Q: What does ML-r2SCAN give for Na2PbRh2O6 (space group C2/m, #12)?
A: The vibrational free energy at 1000 K is -233 meV per atom.